Surrogate-model predictions

{"compound": "diamond (C)", "system": "interstitial Cl with Au occupying one C site as its nearest neighbour", "method": "surrogate HSE06", "association energy for Au_C(-1) + Cl_i(0) → Au_C–Cl_i(-1) [eV]": 3.98}
{"compound": "m-ZrO2", "system": "substitutional Na on the Zr site paired with Be on the Zr sublattice at nearest-neighbour distance", "method": "ML-HSE06", "binding energy (positive if they attract) (Fermi level at the host's own trapped hole's level) [eV]": 0.91}
{"compound": "wurtzite AlN", "system": "complex of Na substituting for Al and Si in place of one Al atom", "method": "surrogate HSE06", "fixed-charge binding energy for Na_Al(-2) + Si_Al(+1) → Na_Al–Si_Al(-1) [eV]": 1.24}
{"compound": "wurtzite GaN", "space_group": "P63mc", "system": "complex of Cl occupying one N site and Ti at a site normally held by Ga at nearest-neighbour separation", "method": "ML-estimated HSE06", "remark": "shallow levels aren't counted", "thermodynamic +3/+2 level above the valence band [eV]": 1.48}
{"compound": "Al2O3", "space_group": "R-3c", "system": "molybdenum migration by the interstitial mechanism, corundum, charge +4", "method": "estimated r2SCAN", "hopping barrier for long-range diffusion [eV]": 4.01}
{"compound": "diamond cubic Si", "space_group": "Fd-3m", "system": "Co_i defect adjacent to an interstitial Fe atom", "method": "ML-estimated HSE06", "binding energy (positive if they attract) (Co_i(0) + Fe_i(0) → Co_i–Fe_i(0)) [eV]": 0.34}
{"compound": "cubic Y2O3", "system": "Se_O-W_Y pair", "method": "surrogate HSE06", "binding energy (positive if they attract) (Se_O(-1) + W_Y(-2) → Se_O–W_Y(-3)) [eV]": 1.35}
{"compound": "β-Ga2O3", "system": "Cl on O's site next to Mo on Ga's site", "method": "surrogate HSE06", "stabilization energy of the pair in Cl_O(+1) + Mo_Ga(+1) → Cl_O–Mo_Ga(+2) [eV]": -0.56}
{"compound": "hafnon, HfSiO4", "system": "Se occupying one O site in the first coordination shell of the Hf_i defect", "method": "estimated HSE06", "remark": "shallow levels aren't counted", "distance of the -2/-3 level below the conduction band [eV]": 0.27}
{"compound": "O4 Si1 Zr1", "space_group": "I41/amd", "system": "migration of the vanadium interstitial, zircon-type, q = 0", "method": "estimated r2SCAN", "migration barrier [eV]": 0.86}
{"compound": "crystalline InGaZnO4, with Ga and Zn ordered in rows", "system": "La_In-V_Ga complex", "method": "ML-predicted HSE06", "remark": "shallow levels aren't counted", "+1/0 thermodynamic level (from VBM) [eV]": 0.79}
{"compound": "rhombohedral YOF", "system": "Li_Y–V_Y pair with charge -5", "method": "ML-r2SCAN", "hopping barrier for long-range diffusion [eV]": 2.36}
{"compound": "2H-WSe2", "system": "substitutional Be on the W site directly beside the V_W defect", "method": "surrogate HSE06", "remark": "shallow levels aren't counted", "(0/-1) level measured from the valence band maximum [eV]": 0.53}
{"compound": "anatase TiO2", "space_group": "I41/amd", "system": "Cr_i defect as a nearest neighbour of Ta substituting for Ti", "method": "ML-predicted HSE06", "binding energy of the pair in charge state +5 [eV]": -0.28}
{"compound": "4H-SiC", "space_group": "P63mc", "system": "single Se atom replacing Si in the first coordination shell of the Cl_i defect", "method": "surrogate HSE06", "pair binding energy at total charge +1 [eV]": 1.34}
{"compound": "fluorite CaF2", "system": "B on the Ca sublattice paired with the H_i defect at nearest-neighbour distance", "method": "ML-predicted HSE06", "remark": "shallow levels aren't counted", "+3/+2 level relative to the VBM [eV]": 0.12}
{"compound": "GaAs", "space_group": "F-43m", "system": "Sr migration by the vacancy mechanism, zinc-blende, on Ga's site, paired with a vacancy of Ga, charge -4", "method": "ML-r2SCAN", "diffusion barrier [eV]": 2.31}
{"compound": "HfZrO4", "space_group": "Pc", "system": "indium on the hafnium site paired with an O_i interstitial, an ordered alloy", "method": "ML-estimated HSE06", "binding energy of the +1 complex [eV]": 0.74}
{"compound": "bixbyite In2O3", "space_group": "Ia-3", "system": "nearest-neighbour pair of the O interstitial and the P-on-O substitution", "method": "estimated HSE06", "complex binding energy with E_F at the host's own trapped hole's level [eV]": 0.56}
{"compound": "diamond-cubic Ge", "space_group": "Fd-3m", "system": "defect pair of a substitutional vanadium atom and a manganese interstitial defect", "method": "ML-estimated hybrid DFT (HSE06)", "E_b for (vanadium(Ge)-Mn(i))⁺¹ from vanadium(Ge)⁻¹ + Mn(i)⁺² (energy released on pairing) [eV]": 1.39}
{"compound": "beta-Si3N4", "system": "C at a site normally held by Si as a nearest neighbour of the C-on-N substitution", "method": "surrogate HSE06", "energy released by the reaction C_N(-1) + C_Si(0) → C_N–C_Si(-1) [eV]": 1.34}
{"compound": "monoclinic HfO2", "system": "C_Hf-Mn_i complex", "method": "ML-predicted HSE06", "association energy for C_Hf(-2) + Mn_i(-1) → C_Hf–Mn_i(-3) [eV]": 2.55}
{"compound": "litharge-type SnO", "system": "diffusing Hf interstitials [+3]", "method": "ML-estimated r2SCAN", "hopping barrier for long-range diffusion [eV]": 1.28}
{"compound": "sinoite (Si2N2O)", "system": "Sc replacing a Si atom next to substitutional Zn on the Si sublattice", "method": "ML-predicted HSE06", "binding energy for all-neutral constituents [eV]": 0.83}